Machine-learning estimates for known or invented materials (not simulated directly).

Compound, Symmetry, System, Method, Remark, Result
Y8Sc23CrO48, P2, "Sc and Cr on each other's sites, charge: 0", ML-r2SCAN meta-GGA, -, energy required to interchange two atoms on nearby lattice sites 0.0 eV
Tl2ScSbSe4, R-3m, -, ML-r2SCAN meta-GGA, -, high-frequency dielectric constant 13
"Li2Te(110) covered by Mo2GaC(10-12), fit 2", -, -, ML-r2SCAN+rVV10, this method failed a lab check, separation work 1.2 J/m^2
Hf2SiN4, C2/m, "hafnium–silicon anti-site defect pair, charge: 0", ML-r2SCAN meta-GGA, -, energy required to interchange two atoms on nearby lattice sites 1.7 eV
YGa2Ni, P4/mmm, -, ML-r2SCAN meta-GGA, -, plasma frequency ωp 5.1 eV
(100) MnP2 surface, P21/c, from the bulk band edges, ML-r2SCAN meta-GGA, -, IP 5.2 eV
(001) MgMnY2O6 surface, P21/c, from the bulk band edges, ML-HSE06 hybrid DFT, -, IP 5.9 eV
Mg2Au on 3C-SiC(100), -, -, ML-r2SCAN with HSE06 band edges, this method failed a lab check, n-SBH 0.5 eV
CsLi2I3, Cmcm, -, ML-r2SCAN+rVV10, -, electron effective mass m* 0.4 m₀
Mg3Sb2(10-11) covered by HfN(100), -, -, ML-r2SCAN+rVV10, this method failed a lab check, separation work 1.1 J/m^2
Ba2Cu3ZnSn4, P-4m2, -, ML-r2SCAN meta-GGA, -, estimated bandgap energy 0.0 eV
Co6ZnSb, Fm-3m, (210) surface, ML-r2SCAN meta-GGA, -, surface formation energy 1.6 J/m^2
In0.625Ga0.375As0.875Sb0.125/In0.9375Al0.0625As on InAs(110), -, -, ML-HSE06 + SOC, this method failed a lab check, hole barrier from In0.625Ga0.375As0.875Sb0.125 into In0.9375Al0.0625As 0.2 eV
(001) P4O3S6 surface, P21/m, -, ML-r2SCAN+D4, -, IP 6.9 eV
MgNiPt4Zn4, P-1, -, ML-r2SCAN meta-GGA, -, E_f -0.5 eV/atom
monolayer WSSe (Se side down) on Tl(0001), -, -, ML-r2SCAN+rVV10 with HSE06 band edges, this method failed a lab check, n-SBH 0.5 eV